| Crystal | Space group | Method | Magnetization [T] |
|---|---|---|---|
| Ca₂Mg₅Co₃Rh₂ | R3̄m | ML-DFT-r2SCAN | 0.129 |